Surrogate-model predictions

surrogate HSE06 gives Sr on Ga's site next to interstitial Cr in β-Ga2O3 a binding energy (positive if they attract) (between neutral defects) of 3.51 eV.

ML-estimated HSE06 gives a complex of a Ta-for-Zr substitution and vanadium at an interstitial site in m-ZrO2 (remark: shallow levels aren't counted) an E(2+/+) - E_VBM of 3.79 eV.

estimated HSE06 gives a complex of the V_Al defect and the V_Al defect at nearest-neighbour separation in α-Al2O3 a binding energy of the pair in charge state -5 of -1.08 eV.

ML-estimated HSE06 predicts that the +2 state of Te(i) in anatase TiO2 has a migration barrier of 1.24 eV.

ML-HSE06 gives a complex of a B atom occupying an Al site and a missing Al atom in rhombohedral LaAlO3 a binding energy (positive if they attract) (Fermi level at mid-gap) of 0.28 eV.

surrogate HSE06 predicts that the Ga vacancy beside an In_O substitution in InGaZnO4 (space group P2/m) (an ordered alloy) (remark: shallow levels aren't counted) has a 0/-1 level, VBM-referenced of 2.79 eV.

estimated HSE06 gives a complex of Fe in place of one In atom and interstitial H in bixbyite In2O3 (space group Ia-3) a binding energy of the complex formed via Fe_In(0) + H_i(+1) → Fe_In–H_i(+1) of 0.13 eV.

estimated HSE06 gives C on O's site next to N on O's site in wurtzite ZnO a binding energy (positive if they attract) (Fermi level at the conduction band's bottom) of -0.04 eV.

surrogate HSE06 predicts that Al substituting for C in the first coordination shell of a single Ba atom replacing C in diamond (C) (remark: shallow levels aren't counted) has a transition level above valence band (-1/-2) of 5.14 eV.

surrogate HSE06 predicts that an Y_Ga substitution next to a Fe_i interstitial in wurtzite GaN (space group P63mc) (remark: shallow levels aren't counted) has a thermodynamic +3/+2 level above the valence band of 0.16 eV.

ML-estimated HSE06 gives interstitial bromine diffusion in Si (space group Fd-3m) (diamond-cubic, charge +3) a migration barrier of 2.05 eV.

ML-estimated HSE06 predicts that interstitially diffusing W in charge state 0 in ZnTe (zinc-blende) has a migration enthalpy of 1.22 eV.

estimated HSE06 gives strontium on the indium site beside iron substituting for indium in zinc-blende InP (space group F-43m) a complex binding energy for total charge 0 of 0.33 eV.

surrogate HSE06 predicts that Ni_B + V_B complex [0] in zinc-blende BAs has a migration barrier of 3.5 eV.

ML-predicted HSE06 predicts that Li on Zr's site next to interstitial Hf in HfZrO4 (space group Pc) (an ordered alloy) has a pair binding energy at total charge +1 of 3.86 eV.

surrogate HSE06 gives the Al_Si-Sr_Si complex in sinoite (Si2N2O) (remark: shallow levels aren't counted) a 0/-1 charge-state transition energy above the VBM of 1.39 eV.

estimated r2SCAN gives the +3 state of interstitially diffusing Y in GaSb (space group F-43m) (zinc-blende) a migration energy of 1.44 eV.

ML-HSE06 gives the 1NN complex of interstitial Be with S on the O sublattice in alpha-quartz SiO2 (space group P3221) a fixed-charge binding energy for S_O(0) + Be_i(+2) → S_O–Be_i(+2) of 0.11 eV.

ML-HSE06 predicts that a single C interstitial paired with the Li interstitial at nearest-neighbour distance in CuAu-type InGaAs2 (an ordered alloy) has a binding energy (positive if they attract) (C_i(0) + Li_i(+1) → C_i–Li_i(+1)) of 0.48 eV.

estimated r2SCAN predicts that He migration by the interstitial mechanism in TiN (space group Fm-3m) (rock-salt) has a migration energy of 0.73 eV.

ML-estimated HSE06 gives the nearest-neighbour configuration of a single N atom replacing Ge and a single Bi atom replacing Ge in diamond-cubic Ge (space group Fd-3m) a stabilization energy of the pair in Bi_Ge(+1) + N_Ge(-1) → Bi_Ge–N_Ge(0) of 1.32 eV.

ML-predicted HSE06 gives Li occupying one Zn site adjacent to a vacant Zn site in sphalerite (ZnS) (remark: shallow levels aren't counted) a -1/-2 level relative to the VBM of 1.44 eV.

surrogate HSE06 gives Co on Ge's site next to P on Si's site in SiGe, ordered as zinc blende (the real alloy is random) a stabilization energy of the pair in Co_Ge(0) + P_Si(+1) → Co_Ge–P_Si(+1) of 0.38 eV.

ML-HSE06 gives Mg on Hf's site next to interstitial vanadium (V, which isn't a vacancy) in monoclinic HfO2 (space group P21/c) an association energy ((Mg_{Hf}-vanadiumᵢ)²⁻ formed from Mg_{Hf}²⁻ + vanadiumᵢ⁰, positive means attraction) of 0.57 eV.